Machine-learning estimates, not calculations

zinc blende GaSb, migration of the Ru interstitial, 1+ charge state by ML-r²SCAN → migration barrier 0.62 eV
monoclinic ZrO₂, migration of the Cu interstitial, neutral charge state by ML-estimated r²SCAN → migration barrier 1.82 eV
polar orthorhombic HfO₂, Va_O-mediated N_O diffusion, 1+ charge state by estimated r²SCAN → migration barrier 1.32 eV
hexagonal BN, migration of the Co interstitial, 1+ charge state by estimated r²SCAN → migration barrier 0.18 eV
zinc blende CdTe, migration of the Mn interstitial, 1+ charge state by estimated r²SCAN → migration barrier 0.45 eV
garnet Y₃Al₅O₁₂, Va_O-mediated Cl_O diffusion, 1+ charge state by ML-predicted r²SCAN → migration barrier 3.44 eV
rutile SnO₂, migration of the Hf interstitial, 2+ charge state by ML-HSE06 → migration barrier 1.86 eV
3C-SiC, Va_Si-mediated Cr_Si diffusion, 1+ charge state by ML-r²SCAN → migration barrier 5.84 eV